Estimates, from a fitted model

Columns: ML-estimated direct band-gap energy [eV]; ML-estimated highest Raman-active frequency [cm⁻¹]
Cs2AgBiBr3.45I2.55, 2.31 170
Na₆P₄Pb₂.₁Sn₀.₉S₁₆, 2.90 580
Ge0.39Sn0.61S, 1.38 320
IrSi₂.₈₈Al₀.₁₂P₃, 1.88 530
SnSe0.02S0.98 (Pnma), 1.29 280
SnNCl, 3.50 660
CsMn₃I₇, 3.17 190
Cd₀.₅Ni₀.₅F₂, 6.38 490
ZnNa₂SnS₄, 3.32 380
TaMnCu₂Se₄, 2.09 280
Li₂MgGe, 1.11 360
IrSi₃Se₃, 1.62 470
Ge₀.₃₂Sn₀.₆₈S, 1.36 310
ZrN₀.₈₅Se₀.₁₅Cl, 2.90 630
KFe₂P₃, 0.67 450
Zr₃P₆Br₃N₁₃, 3.72 1200
hexagonal (CH₃AlH₃)₃Bi₂Br₉ (P6₃/mmc, #194), 3.74 2800
Na₁₃RuS₆, 2.03 270
Sb₂Sn₃Se₆, 0.40 200
Rb₃N, 0.94 280
Li3NdAs2, 1.48 360
monoclinic ordered GaAgTe₀.₅S₁.₅ (C2, #5), 2.05 350
tetragonal Pb₀.₅Ba₀.₅Ti₀.₉₉₅Mn₀.₀₀₅O₃ (P4mm, #99), 3.54 730
SnS₀.₇₃Se₀.₂₇, 1.16 270